Estimates for ideal, clean interfaces

formula, functional, remark, result
Ni₂In₃ (011̄1) (P3̄m1)/LaAsTe (101) (Pnma), surrogate r2SCAN+rVV10, this method failed a lab check: work of separation, separation work 1 J m⁻²
Ni (001)/ZrC (110) interface, surrogate r2SCAN+rVV10, "this method has passed no lab check, and failed one on pairs that react", ideal work of separation (W_sep) 4.6 J m⁻²
P4/mmm FePd(001) on F-43m CuBr(111)A, surrogate r2SCAN+rVV10, this method failed a lab check: work of separation, separation work 1.4 J m⁻²
P21/m Pt6Si5(001) on P63/mmc Mo2GaC(10-12), surrogate r2SCAN+rVV10, -, separation work 2.9 J m⁻²
HfC (100) (Fm3̄m)/HfO₂ (111̄) (P2₁/c), surrogate r2SCAN+rVV10, this method failed a lab check: work of separation, separation work 1.5 J m⁻²
Nd₂S₃ (101) (Pnma)/MgO (100) (Fm3̄m), surrogate r2SCAN+rVV10, -, separation work 0.5 J m⁻²
YPt₂ (111) (Fd3̄m)/TbMg (100) (Pm3̄m), surrogate r2SCAN+rVV10, -, separation work 3.5 J m⁻²
Mg (101̄1) (P6₃/mmc)/Li₃PO₄ (101) (Pnma), surrogate r2SCAN+rVV10, this method failed a lab check: work of separation, separation work 0.6 J m⁻²
I41md NbAs(103) on Fm-3m ZrO2(110), surrogate r2SCAN+rVV10, this method failed a lab check: work of separation, separation work 1.2 J m⁻²
Fm-3m Cu(110) on R-3m RbLaSe2(11-20), surrogate r2SCAN+rVV10, this method failed a lab check: work of separation, separation work 1 J m⁻²
Gd₂BiO₂ (101) (I4/mmm)/Ba₄As₂O (101) (I4/mmm), surrogate r2SCAN+rVV10, this method failed a lab check: work of separation, separation work 1.1 J m⁻²
Fm-3m NaCl(110) on C2/m Y2Si2O7(110), surrogate r2SCAN+rVV10, -, separation work 0.6 J m⁻²